Machine-learning estimates (not simulated directly).

ML-r2SCAN gives In9Ga3W4N20 [P1] a hole polaron effective mass of 2.62 m_e.